crystal  functional  shortest distance across [Å]
tetragonal MgF2(100) deposited on tetragonal CuInSe2(101)  ML-r2SCAN+rVV10  2.34
WC-type MoP(10-10) deposited on orthorhombic NbB(010), lattice match 3  ML-r2SCAN+rVV10  2.39
orthorhombic LaYO3(100) deposited on C40 NbGe2(10-10)  ML-r2SCAN+rVV10  1.93
orthorhombic ThS2(100) deposited on cubic Nb3Al2C(100)  ML-r2SCAN+rVV10  2.23
cubic InP(110) deposited on trigonal Tm2O2S(0001)  ML-r2SCAN+rVV10  2.24
orthorhombic Ba2ZnAs2(110) deposited on cubic Ge(111)  ML-r2SCAN+rVV10  2.52
tetragonal TaP(101) deposited on orthorhombic Bi2O2S(021)  ML-r2SCAN+rVV10  1.88
Fm-3m NaH(100) on Fddd Ag2SO4(001)  ML-r2SCAN+rVV10  2.03